ML estimates for materials that may not exist

Q: What does ML-DFT (r2SCAN) give for the amorphous HfO2/largely disordered Zr3Zn interface, interfacial oxygen 4.5 nm⁻² (remark: a learned potential made the glass)?
A: The work of separation W_sep without relaxation is 3.66 J/m2.